{"compound": "Fr₂SI₆", "space_group": "#128", "method": "ML-r2SCAN+rVV10", "electron band mass [m₀]": 0.5}
{"compound": "YPd3 on GaN(10-10)", "method": "ML-r2SCAN", "interfacial energy [J m-2]": 0.9}
{"compound": "Ni(111) on TeO2(101) (paratellurite structure)", "method": "ML-r2SCAN+rVV10 with HSE06 band edges", "n-type SBH [eV]": 1.8}
{"compound": "Al0.625Ga0.375As/In0.0625Al0.1875Ga0.75As0.375P0.0625Sb0.5625 on InSb(110)", "method": "ML-HSE06 with spin–orbit coupling", "remark": "this method failed a lab check", "valence band lineup (Al₀.₆₂₅Ga₀.₃₇₅As measured from In₀.₀₆₂₅Al₀.₁₈₇₅Ga₀.₇₅As₀.₃₇₅P₀.₀₆₂₅Sb₀.₅₆₂₅) [eV]": -0.3}
{"compound": "SiSnGeSe6", "space_group": "Pm", "system": "at 300 K", "method": "ML-r2SCAN", "phonon thermal conductivity of the isotopically pure crystal [W m-1 K-1]": 1.5}
{"compound": "La₂PdZn₄Ge₃ (lanthanum palladium zinc germanide)", "space_group": "#115", "method": "ML-r2SCAN", "estimated band-gap energy [eV]": 0.0}
{"compound": "Na₁₄Li₇Ta₂VP₁₂", "space_group": "#1", "system": "calculated at 300 K", "method": "ML-r2SCAN", "phonon thermal conductivity of the isotopically pure crystal [W m-1 K-1]": 1.3}
{"compound": "Tb-Zr-Pt compound TbZrPt₆", "space_group": "#123", "method": "ML-r2SCAN, quasi-harmonic to first order", "mean linear thermal expansion coefficient at 300 K from r2SCAN [ppm/°C]": 9}
{"compound": "SiS₂", "space_group": "#122", "system": "substitutional N on the S site", "method": "ML-r2SCAN with HSE06 band edges", "remark": "further charges may be stable", "(0/1−) CTL above the VBM [eV]": 1.1}
{"compound": "monolayer phosphorene on IrO2(110)", "method": "ML-r2SCAN+rVV10", "work of adhesion W_adh for rigid separation [J m-2]": 2.6}
{"compound": "Ge–Si₁₋ₓGeₓ (x = 0.21875) heterointerface, strained to Ge (110)", "method": "ML-HSE06 with spin–orbit coupling", "remark": "this method failed a lab check", "conduction band lineup (Si₀.₇₈₁₂₅Ge₀.₂₁₈₇₅ measured from Ge) [eV]": -0.3}
{"compound": "melt-quenched amorphous Nb₁₃.₉Ta₈.₃Ti₆.₂Zr₁.₂O₇₀.₄", "method": "ML-r2SCAN+rVV10", "remark": "a learned potential made the glass", "modulus of elasticity [GPa]": 84}
{"compound": "AgGa8Al6", "space_group": "P-3", "system": "neutral Al vacancy, Al-rich", "method": "ML-r2SCAN", "E_f [eV]": 0.2}
{"compound": "Ba₆Au₂NS", "space_group": "#14", "method": "ML-r2SCAN, quasi-harmonic to first order", "mean linear thermal expansion coefficient at 300 K from r2SCAN [ppm/°C]": 16}
{"compound": "Mn₃Tl/a-Al₂O₃ interface", "method": "ML-r2SCAN", "remark": "a learned potential made the glass; this method failed a lab check", "gate electrode EWF [eV]": 4.2}
{"compound": "Al", "space_group": "#217", "system": "isolated V impurity", "method": "ML-r2SCAN", "enthalpy of solution from the pure element [eV]": -0.6}